Surrogate-model predictions

Calculations on a sodium–carbon defect pair (Na_Al–C_O) in α-aluminum oxide (R-3c) with ML-predicted hybrid DFT (HSE06) (remark: shallow levels aren't counted) yield an E(3-/4-) - E_VBM of 5.51 eV. With surrogate hybrid DFT (HSE06), we obtain for Nb on Hf's site next to Ti on Hf's site in monoclinic HfO2 (P21/c) (remark: shallow levels aren't counted) an E(1+/0) - E_VBM of 3.48 eV.